Surrogate-model predictions

crystal & functional & remark & result \\
\hline
niobium disilicide (10$\bar{1}$0)/molybdenum(110) junction & ML-r2SCAN+rVV10 & - & work of separation (WoS) 4.23 J/m^2 \\
diamond-type carbon(110)/tantalum(110) interface & ML-r2SCAN+rVV10 & this method failed its lab check & interfacial cleavage energy 6.03 J/m^2 \\
titanium carbide (100)/BaAl$_2$Te$_4$(100) junction & ML-r2SCAN+rVV10 & this method failed a lab check: work of separation & work of separation (WoS) 0.3 J/m^2 \\
lead sulfide (111)/hexagonal zinc sulfide (0001)A junction & ML-r2SCAN+rVV10 & - & work of separation (WoS) 0.38 J/m^2 \\